Crystal; Symmetry; Method; low-frequency dielectric constant
strontium dichloride (SrCl2); Pnnm, no. 58; ML-r²SCAN and r²SCAN+rVV10; 5.95
NbGe2Sb3O14; P21/c, no. 14; ML-r²SCAN0; 14.6
CsDyZnSe3; P-1; ML-r²SCAN and r²SCAN+rVV10; 10.4
Sr4Mg4Fe3H22; P-43m; ML-r2SCAN; 14.0